Machine-learning estimates for real and hypothetical materials (not calculations)

compound & space group & method & birefringence at long wavelengths \\
\hline
monoclinic Rb2AgYF6 & P21/c & ML-r2SCAN shifted to the HSE06 gap & 0.003 \\
triclinic C8H9GaNO6 & P-1 & ML-r2SCAN+rVV10 shifted to the HSE06 gap & 0.26 \\
rhombohedral TbPO4 & R-3c & ML-r2SCAN shifted to the HSE06 gap & 0.06 \\
monoclinic Cs2CaCd2O4 & C2/m & ML-r2SCAN shifted to the HSE06 gap & 0.12 \\
Ag2HgS2 & I4/mmm & ML-r2SCAN shifted to the HSE06 gap & 0.4 \\
trigonal RaFeClO6 & P312 & ML-r2SCAN+U shifted to the HSE06 gap & 0.08 \\
Cs2PbTe3O12 & R-3m & ML-r2SCAN shifted to the HSE06 gap & 0.04 \\
rhombohedral Li3CrCl6 & R-3c & ML-r2SCAN+U+rVV10 shifted to the HSE06 gap & 0.012 \\